# Learned estimates of DFT results for materials that may not exist (not calculations)

ML-r2SCAN+rVV10 run on MgSe2O6F2 (space group P-3), at 300 K finished: median mean free path of heat carriers = 12 nm
ML-DFT-r2SCAN run on Pd₃SnTe (space group Pmmn) finished: interband ε2 at 1.25 eV = 30